A fitted model's guesses for possibly hypothetical materials:

With ML-r²SCAN, we obtain for SnSr2S3F2 (space group Pnma, #62) a F_vib(600 K) of -139 meV per atom. With ML-r²SCAN, we obtain for PrGd7Mo12O48 (space group Cm) (at 300 K) a lattice component of thermal conductivity (κ_l) of 0.93 W m⁻¹ K⁻¹. Calculations on amorphous Ta0.62Sc0.22Ge0.16O2.2 with ML-r2SCAN+rVV10 (remark: a learned potential made the glass) yield a cation coordination number (mean) of 5.56. Calculations on Rh2Sc2MoCu3O9 (space group P-6m2, #187) with ML-r2SCAN+U yield an estimated smallest valence-to-conduction band separation at the same k-point of 0.70 eV.